Properties predicted by machine learning for possibly hypothetical materials.

ML-r²SCAN+rVV10 gives Si₀.₅₈Zr₀.₂₂Ca₀.₂O₁.₈ glass (remark: a learned potential made the glass) a Young's modulus of elasticity of 76 GPa.